Estimates, from a fitted model

For each compound: ML-estimated fundamental band gap [electron volts]; ML-estimated hardness [GPa]; ML-estimated formation enthalpy [eV per atom]
KCd4Ga5O12 = 2.85 7.0 -1.89
Al0.4In0.6Sb = 0.92 3.19 -0.20
Sc0.5Gd1.5Sn2O7 [Fd-3m] = 4.82 12.5 -2.88
AlAs0.02Sb0.98 = 1.64 3.99 -0.26
Ca3Ti2As2Se8 = 0.95 1.89 -1.34
Sr3SN = 1.53 3.52 -1.36
Sc0.91Ga0.09N = 1.56 19.5 -1.99
Ga0.96Al0.04N = 3.42 16.0 -0.76
NiP0.95As0.05S3 = 1.65 3.29 -0.44
Lu0.13Er0.87VO4 = 3.72 7.0 -3.18
Cr0.0102Fe2.771Mn0.1929O4 = 1.69 8.2 -1.71
CsAgBi2Se4 = 0.61 0.91 -0.52
Ba5TaN5 = 1.45 3.92 -1.02
InSbTeSe2 = 0.84 0.93 -0.36
AgCeCdSe3 = 1.75 1.57 -1.18
Rb0.9K0.1Na8Ga3P6 = 1.63 3.02 -0.57
RbNbWS6 = 1.68 1.95 -0.92
Cd2Ba2ZnTe5 = 1.70 1.37 -1.10
HfInLiO4 = 4.70 7.2 -2.81
MgTi0.92Sn0.08O3 = 3.92 8.7 -3.18
K2ZnSe0.5S1.5 = 3.50 0.92 -1.29
RbSn2Cl5 = 3.95 0.453 -1.41
Al0.81In0.19CuTe2 = 1.79 2.35 -0.43
KCeS3 = 2.24 2.20 -1.77